TlAl7Cr7SnNb8O48 (C2) by ML-r2SCAN+U => shear elastic modulus 103 GPa
two-layer Mn2SbTe2 by ML-r2SCAN+rVV10 (remark: this method failed a lab check) => interfacial work of separation 0.441 J m-2
Nb-Zr-Ga metallic glass (12 at.% Zr and 12 at.% Ga, balance Nb) by ML-r2SCAN+rVV10 (remark: a learned potential made the glass) => E_form 0.02 eV per atom
Al2Ge2O7 (P21/c) by ML-HSE06 => electronic contribution to the dielectric constant 2.94
hexagonal Dy(10-10)/cubic Ca3SnO(110) interface by ML-r2SCAN+rVV10 with HSE06 band edges (remark: this method failed a lab check; 4f levels left out) => n-type SBH 0.42 eV
SnC (No. 216) by ML-r2SCAN+rVV10 => shear elastic modulus 90 GPa
β-Al1.5In0.5O3/β-Al0.5In0.25Ga1.25O3 on β-Al0.75In0.5Ga0.75O3(001) by an ML model of a dielectric-dependent hybrid with spin–orbit coupling (remark: this method failed a lab check) => Ec(β-Al0.5In0.25Ga1.25O3) - Ec(β-Al1.5In0.5O3) -0.60 eV
junction between β-Ga1.25Al0.75O3 and β-Al0.5In0.25Ga1.25O3, pseudomorphic on β-AlGaO3(010) by an ML model of a dielectric-dependent hybrid with spin–orbit coupling (remark: this method failed a lab check) => Ec(β-Al0.5In0.25Ga1.25O3) - Ec(β-Al0.75Ga1.25O3) -0.64 eV
LiTaB2O6 (No. 148) by ML-r2SCANh (remark: without LO-TO splitting) => highest optical phonon frequency at Γ 1325 cm-1
Sn(100) coating on Al2SiO5(101) by ML-r2SCAN+rVV10 with HSE06 band edges => n-type SBH 2.74 eV
6H-SiC(0001)–YPt2 interface by ML-r2SCAN with HSE06 band edges (remark: this method failed a lab check) => n-type SBH 1.42 eV
Au4AgNiCo2Ga2 (No. 119), gold–cobalt anti-site defect pair, charge: 0 by ML-r²SCAN => formation energy of a close antisite pair -0.06 eV
Fdd2 Sr3P4(100) on I4/mmm TiAl3(001) by ML-r2SCAN+rVV10 (remark: this method failed a lab check) => separation work 1.96 J m-2
N2O14Se3 (No. 9) by ML-r2SCAN+rVV10 => predicted electronic band gap 2.63 eV
β-Al0.5In0.25Ga1.25O3/β-Al0.75Ga1.25O3 on β-Al0.75In0.25GaO3(010) by an ML model of a dielectric-dependent hybrid with spin–orbit coupling (remark: this method failed a lab check) => Ec(β-Al0.75Ga1.25O3) - Ec(β-Al0.5In0.25Ga1.25O3) 0.55 eV
WP3 (No. 12) by ML-r2SCAN, quasi-harmonic to first order => average linear CTE at room temperature (r2SCAN) 5.4 ppm/°C
LuPb/amorphous HfO2 stack, with 2 O/nm² at the interface by ML-r²SCAN (remark: a learned potential made the glass) => unrelaxed work of separation 3.37 J m-2
BeSiP2 (Pc) by ML-r2SCAN+rVV10 => bulk modulus B 101 GPa
PdHf2(001) slab (No. 140) by ML-r²SCAN => surface formation energy 1.92 J m-2
junction between Al0.5In0.5As and Mg0.75Hg0.25S, pseudomorphic on Al0.9375Ga0.0625As(001) by ML-HSE06 with spin–orbit coupling (remark: this method failed a lab check) => Ec(Hg0.25Mg0.75S) - Ec(In0.5Al0.5As) -0.34 eV
Fe-Ta-P metallic glass (17 at.% Ta and 5 at.% P, balance Fe) by ML-r²SCAN (remark: a learned potential made the glass; the modulus is about 15% above a fully relaxed glass's) => elastic modulus 150 GPa
MnGeO4(010) slab (No. 65), from the bulk band edges by ML-r2SCAN+U => ionisation energy 8.01 eV
Ni3AsRuPt2O12 (No. 15), calculated at 300 K by ML-r2SCAN+U => isotope-pure lattice thermal conductivity (LTC) 17.3 W/m·K
TlHf2O2Br7 (Pmmn) by ML-HSE06 => predicted electronic band gap 2.56 eV